Approximate values from a learned model for known or invented materials (not simulated directly)

ML-r²SCAN predicts that Na2Th2In5Si5 (No. 129) has a bulk elastic modulus of 52 GPa.

ML-r2SCAN, without spin-orbit coupling, over all directions predicts that PbTe3 (No. 11) has an effective mass of electrons of 0.190 m0.